Values estimated by a neural network for known or invented materials

Calculations on SrCr6S8 [R-3] with ML-DFT-r2SCAN yield a volume per atom of 18.8 Å3/atom.
Calculations on La₆Sc₁₀Pa₃Al₅ [C2/m] with ML-DFT-r2SCAN yield a ρ × λ (worst axis) of 45.2 ×10⁻¹⁶ Ω m².